Estimates, from a fitted model

Columns: ML-estimated static relative permittivity; ML-estimated heat of formation [eV atom⁻¹]
IrMoBa2O6 | 25.8 -2.30
ScBaClF4 | 9.6 -3.95
In2Ta2BaO9 | 34.2 -2.76
Mn2CaCs3P3 | 12.8 -0.73
ZrBaSi3Se9 | 12.1 -1.02
LiHMoO4 | 5.5 -1.92
HoSc0.94Lu0.06O3 | 24.1 -3.93
Ti2Ta2MgHo2S13 | 28.3 -1.54
BaMg2V1.9Sc0.1O8 | 10.5 -2.92
MoBiHoO6 | 25.9 -2.39
SrMn2PbO6 | 46.9 -2.09
SrNi3O9N2 | 7.7 -1.25
Ba0.6Sr1.4YNbCe0.016O6.032 | 33.7 -3.42
ZrS1.25O0.75 | 17.7 -2.59
ZrPrO3 | 19.4 -3.66
ZnMn2Ge2O7 | 10.9 -2.03